Surrogate-model predictions

diamond cubic Si (space group Fd-3m), Cu on Si's site next to Ga on Si's site / estimated HSE06 / association energy (Cu_Si⁺ + Ga_Si⁻ ⇌ (Cu_Si-Ga_Si)⁰, energy cost of separating the pair): 1.15 eV
cubic diamond (carbon), nitrogen–copper defect pair (N_C–Cuᵢ) / ML-predicted HSE06 / association energy (N_C⁰ + Cuᵢ⁰ ⇌ (N_C-Cuᵢ)⁰, energy cost of separating the pair): 3.09 eV
4H-silicon carbide (space group P6₃mc, hexagonal), fluorine–iron defect pair (Fᵢ–Feᵢ) / ML-estimated HSE06 / association energy (neutral defects, energy cost of separating the pair): 3.09 eV
2H-WSe2 (space group P63/mmc), Li on W's site next to Ti on W's site / surrogate HSE06 / association energy (Li_W⁰ + Ti_W⁻ ⇌ (Li_W-Ti_W)⁻, energy cost of separating the pair): 0.9 eV
zinc-blende SiGe, gallium–phosphorus defect pair (Ga_Ge–P_Si), atomically ordered alloy / ML-HSE06 / association energy (EF at midgap, energy cost of separating the pair): 0.63 eV
zinc-blende AlAs (space group F-43m), Fe on Al's site next to W on Al's site / ML-HSE06 / association energy (Fe_Al⁻ + W_Al⁺ ⇌ (Fe_Al-W_Al)⁰, energy cost of separating the pair): 0.54 eV
β-Ga2O3 (space group C2/m), B on Ga's site next to Cl on O's site / ML-estimated HSE06 / association energy (Fermi level at the host's own trapped hole's level, energy cost of separating the pair): 0.5 eV
CuAu-I ordered InGaAs2 (space group P-4m2), Ni on In's site next to P on Ga's site, an ordered alloy / ML-HSE06 / association energy (EF at the CBM, energy cost of separating the pair): 0.27 eV
monoclinic InGaZnO₄ (IGZO) (space group P2/m, monoclinic), titanium–vacancy defect pair (Ti_In–v_O), atomically ordered alloy / ML-estimated HSE06 / association energy (EF at midgap, energy cost of separating the pair): -0.42 eV
monoclinic HfO2 (space group P21/c), P on Hf's site next to P on O's site / ML-predicted HSE06 / association energy (Fermi level at the host's own trapped hole's level, energy cost of separating the pair): 0.37 eV
ZrSiO4 (space group I41/amd), Cl on O's site next to interstitial C / ML-estimated HSE06 / association energy (Cl_O⁺ + Cᵢ²⁻ ⇌ (Cl_O-Cᵢ)⁻, energy cost of separating the pair): 1.68 eV
zinc-blende gallium antimonide (space group F4̄3m, cubic), molybdenum–antimony defect pair (Mo_Ga–Sb_Ga) / ML-predicted HSE06 / association energy (Mo_Ga⁻ + Sb_Ga⁰ ⇌ (Mo_Ga-Sb_Ga)⁻, energy cost of separating the pair): 0.31 eV
monoclinic zirconium dioxide, boron–indium defect pair (B_Zr–In_Zr) / ML-HSE06 / association energy (B_Zr⁺ + In_Zr⁻ ⇌ (B_Zr-In_Zr)⁰, energy cost of separating the pair): 1.14 eV
wurtzite gallium nitride, aluminum–nickel defect pair (Al_Ga–Niᵢ) / estimated HSE06 / association energy (Al_Ga⁰ + Niᵢ²⁺ ⇌ (Al_Ga-Niᵢ)²⁺, energy cost of separating the pair): -0.02 eV
zinc-blende indium phosphide (space group F4̄3m, cubic), cadmium–gallium defect pair (Cd_In–Ga_P) / surrogate HSE06 / association energy (Cd_In⁻ + Ga_P⁴⁺ ⇌ (Cd_In-Ga_P)³⁺, energy cost of separating the pair): 1.82 eV
tetragonal STO, calcium–fluorine defect pair (Ca_Sr–Fᵢ) / surrogate HSE06 / association energy (neutral defects, energy cost of separating the pair): 0.03 eV